Estimates for ideal, clean interfaces

Compound & Theory & Remark & Work of separation [J m⁻²] \\
\hline
Fm-3m LaTe(100) on Im-3m Li(110) & estimated r2SCAN+rVV10 & - & 0.73 \\
interface between strontium(111) and B-terminated scandium diboride (11$\bar{2}$1) & estimated r2SCAN+rVV10 & this method has passed no lab check, and failed one on pairs that react & 2.22 \\
cadmium(10$\bar{1}$0) [P6$_{3}$/mmc] on a barium magnesium tungstate (100) [Fm$\bar{3}$m] substrate & estimated r2SCAN+rVV10 & this method failed a lab check: work of separation & 0.8 \\
P63/mmc NbSe2(0001) on Pnma SrRuO3(010) & estimated r2SCAN+rVV10 & - & 0.98 \\
zinc aluminum selenide (100) [I$\bar{4}$] on a zinc sulfide (110) [F$\bar{4}$3m] substrate & estimated r2SCAN+rVV10 & - & 0.19 \\
Ti$_{3}$O(0001) [P$\bar{3}$1c] on a manganese titanate (0001) [R$\bar{3}$] substrate & estimated r2SCAN+rVV10 & this method failed a lab check: work of separation & 3.63 \\
niobium gallium carbide (0001) [P6$_{3}$/mmc] on a nickel disilicide (110) [Fm$\bar{3}$m] substrate & estimated r2SCAN+rVV10 & - & 4.41 \\
P63/mmc Re(10-10) on I41md NbAs(001) & estimated r2SCAN+rVV10 & - & 4.81 \\